Estimates, from a fitted model

ML-estimated modulus of compression [GPa]:
Nb2Te = 100
SrDy2Fe2O7 = 160
P4H4BrNO6 = 18
Tl3RhF6 = 36
AgNiVO4 = 100
Yb3ScSb4 = 64
LuCu2Si2 = 120
Sc5Si4 = 100
TaIn12Au9 = 90
Gd0.2Tb0.8 = 39
Hf0.96Ti0.04C0.967 = 240
Sr6MoW2O15 = 90
YNi2Bi2 = 80
PtTa2O6 = 240
KZnCl3 (Pm-3m, cubic) = 32
CaH0.6Zn5.4 = 69
Mo5B3 = 310
CsC3 = 22
Li5Si3 (P63/mcm, hexagonal) = 39
Si7Mo9C3 = 230
TbSb12Ru4 = 100
P7Ru3 (Im-3m, cubic) = 190
Mg2ZnCrO6 = 90
Pr2Pt2O7 = 190